Output of a DFT surrogate for possibly hypothetical materials (not first-principles results):

ML-r²SCAN on a learned potential's paths gives Ca diffusing interstitially in CaCuAl$_{3}$ (No. 62) (path: the easiest) a migration energy of 0.53 eV.
ML-r²SCAN and PBEsol+U gives Tl$_{2}$FeGeTe$_{2}$S$_{2}$ (No. 60) a static dielectric constant κ of 25.7.
ML-DFT-r2SCAN gives the (11-20) surface of Ca4Tm2Cu13Ni2Ge16 (R-3m) a surface energy γ of 1.03 J/m2.
ML-DFT-r2SCAN gives a-SiScLaO$_{x}$N$_{y}$ (Si:Sc:La = 66:23:11, O:N = 77:23) (remark: a learned potential made the glass) a predicted E$_{g}$ including tail states of 3.37 eV.
ML-DFT-r2SCAN gives a stack with a mixed oxide of polonium (75%) and silver (25%) between amorphous SiO$_{2}$ and amorphous HfO$_{2}$ (remark: a learned potential made the glass; this method failed a lab check; the HfO2 is largely crystalline) a V$_{t}$ shift of -0.879 V.
ML-r²SCAN+rVV10 with HSE06 band edges predicts that P6/mmm NdGa2(0001) on P-3m1 SnS2(0001) (remark: this method failed a lab check; 4f levels left out) has an electron barrier height of 0.34 eV.
ML-r²SCAN+rVV10 predicts that amorphous Sb55In30Bi15 oxide (remark: a learned potential made the glass) has a formation energy per atom of -1.59 eV per atom.
ML-DFT-r2SCAN gives Y2Sc3Se6 (C2/m) a predicted E$_{gap}$ of 0.00 eV.
ML-r²SCAN+rVV10 predicts that the (116) surface plane of Hf$_{2}$Pt$_{3}$ (No. 139) has a surface energy γ of 2.29 J/m2.
ML-DFT-HSE06 predicts that the (101) surface plane of CdSbS$_{2}$Cl (No. 12) (from the bulk band edges) has an E$_{vac}$ − E$_{VBM}$ of 6.49 eV.
an ML model of the study of adsorption in HSE06+D4 (starting from r²SCAN's structures) predicts that the (10$\bar{1}$3) surface plane of ScMo$_{2}$In$_{2}$C$_{2}$ (No. 194) has an energy change on hydrogen adsorption using the HSE06 hybrid functional with Grimme's D4 dispersion of -0.81 eV.
ML-DFT-r2SCAN gives Cr$_{4}$FeMo$_{2}$S$_{2}$ (No. 162) a bulk modulus K of 122 GPa.
ML-DFT-HSE06 predicts that InBi$_{2}$Se (No. 12) has a predicted E$_{gap}$ of 0.00 eV.
ML-r²SCAN+rVV10 with HSE06 band edges gives a trigonal Co$_{2}$AlSi$_{2}$(11$\bar{2}$0) contact to hexagonal LiO(11$\bar{2}$0), coincidence cell 2 (remark: this method failed a lab check) an electron barrier height of 1.68 eV.
ML-DFT-r2SCAN predicts that Mg$_{3}$MoN$_{4}$ (No. 121) has a static dielectric constant κ of 9.5.
ML-r²SCAN, from the Fermi surface gives Te$_{3}$IrPt$_{4}$ (No. 117) a directionally averaged Drude plasma energy of 3.63 eV.